Estimates, from a fitted model

Yes — the room-temperature ML-estimated formation enthalpy of IrC is 0.16 eV/atom.

Yes — the room-temperature ML-estimated highest phonon frequency of As2 F12 Ni1 is 745 cm⁻¹.

Yes — the room-temperature ML-estimated formation enthalpy of CdH2 is 0.12 eV/atom.

Yes — the room-temperature ML-estimated bandgap of Zn0.69Co0.31Cr2O4 is 3.62 electron volts.

Yes — the room-temperature ML-estimated volume per atom of O69 S10 Y26 is 12.7 Å^3.

Yes — the room-temperature ML-estimated Debye temperature of Ag3 Nb1 O6 Zn2 (C2/m) is 242 K.

Yes — the room-temperature ML-estimated bulk modulus of Cr2 Gd1 (Fddd) is 90 GPa.

Yes — the room-temperature ML-estimated highest phonon frequency of Al2 As3 Li3 O12 (space group Pna2_1) is 981 cm⁻¹.

Yes — the room-temperature ML-estimated bulk modulus of Er2 Ga2 O7 Sr1 (I4/mmm) is 152 GPa.

Yes — the room-temperature ML-estimated bandgap of As1 Rb1 Se4 Sn1 is 1.81 electron volts.

Yes — the room-temperature ML-estimated formation enthalpy of Au2 Zr3 is -0.60 eV/atom.

Yes — the room-temperature ML-estimated high-frequency dielectric constant of Lu1 Nd1 O3 (space group Pnma) is 3.98.